ML-r²SCAN+rVV10 with HSE06 band edges predicts that silver aluminum selenide (110) [I-42d]/cadmium selenide (11-20) [P63mc] has an Ev(film) - Ev(substrate) of 0.1 eV. ML-r²SCAN+rVV10 with HSE06 band edges predicts that P4/nmm PbClF(001) on Fm-3m PbS(110), fit 2 has an Ev(film) - Ev(substrate) of -3.2 eV. ML-r²SCAN+rVV10 with HSE06 band edges predicts that magnesium germanium phosphide (001) [I-42d]/strontium titanate (100) [Pm-3m] has an Ev(film) - Ev(substrate) of 2.6 eV. ML-r²SCAN+rVV10 with HSE06 band edges gives rubidium chloride (100) [Fm-3m]/aluminum antimonide (111)A [F-43m], lattice match 3 an Ev(film) - Ev(substrate) of -4.4 eV. ML-r²SCAN+rVV10 with HSE06 band edges predicts that iron monosilicide (110) [P213]/Cu2MgSiS4(110) [Pmn21] has an Ev(film) - Ev(substrate) of 0.5 eV. ML-r²SCAN+rVV10 with HSE06 band edges gives F-43m AlP(100) on C2/m As2Te3(100) an Ev(film) - Ev(substrate) of -0.7 eV. ML-r²SCAN+rVV10 with HSE06 band edges predicts that boron(11-20) [R-3m]/xenon(111) [Fm-3m] has an Ev(film) - Ev(substrate) of 4.0 eV. ML-r²SCAN+rVV10 with HSE06 band edges gives ErAuSn(110) [F-43m]/gadolinium orthogallate (001) [Pnma] (remark: 4f levels left out) an Ev(film) - Ev(substrate) of 4.0 eV. ML-r²SCAN+rVV10 with HSE06 band edges gives Sc4C3(110) [I-43d]/beryllium silicon nitride (010) [Pna21] an Ev(film) - Ev(substrate) of 3.5 eV. ML-r²SCAN+rVV10 with HSE06 band edges gives Cu3AsS4(010) [Pmn21]/gallium nitride (110) [F-43m] an Ev(film) - Ev(substrate) of 1.3 eV. ML-r²SCAN+rVV10 with HSE06 band edges predicts that I4/mmm RbAgO(110) on R-3m Cs2O(0001) has an Ev(film) - Ev(substrate) of -1.5 eV. ML-r²SCAN+rVV10 with HSE06 band edges gives lanthanum aluminate (10-14) [R-3c]/bismuth vanadate (010) [C2/c] an Ev(film) - Ev(substrate) of -0.1 eV.